Predictions of a model fitted to DFT for known or invented materials.

[ML-r2SCAN meta-GGA] F-doped Rh at 700 K: free energy of grain boundary segregation = -1.36 eV
[ML-r2SCAN with hybrid band edges] amorphous Hf0.7Sn0.3O2/4H-SiC heterojunction (remark: a learned potential made the glass; this method failed a lab check): electron tunneling barrier = -0.18 eV